Estimates, from a fitted model

# ML-estimated volume per atom [Å³]; ML-estimated Debye temperature [K]
Sr2TmNbO6: 13.82 448
ordered Na0.5Li0.5PO3: 11.97 487
Gd0.5La0.5CuSe2: 22.4 240
LiSi4SeO3F9: 15.36 305
ScLuMoO6: 12.05 403
tetragonal Mn2SbRh (I-4m2, #119): 15.65 247
monoclinic CuAl2Ir3H6O13 (Cc, #9): 8.84 443
MoSe2F12: 14.92 195